At the ML-r²SCAN level, the neutral N vacancy (V_{N}) in BaLaNb2O3N3 (space group Pmc2_1) shows a total magnetic moment difference (cell with one vacancy minus perfect cell) of 0.009 μ_B. According to ML-r²SCAN+U+rVV10 shifted to the HSE06 gap, Ni(NH3)2Br2 (space group C2/m) has a Δn(λ → ∞) of 0.106.